Machine-learning estimates, not calculations

Formula & Space group & Case & Theory & Remark & Result \\
\hline
4H-SiC & P6$_{3}$mc & silicon-vacancy-assisted migration of silicon-site nickel, neutral & ML-predicted HSE06 hybrid DFT & - & migration barrier 4.59 eV \\
monoclinic HfO$_{2}$ & - & Cd$_{\mathrm{Hf}}$-Ti$_{\mathrm{Hf}}$ & estimated HSE06 hybrid DFT & shallow levels aren't counted & (0/-) defect level above the top of the valence band 1.12 eV \\